| compound | functional | hole barrier from the film into the substrate [eV] |
|---|---|---|
| P42/nmc HfO2(001) on Pnma YScO3(110) | ML-r2SCAN+rVV10 with HSE06 band edges | -0.68 |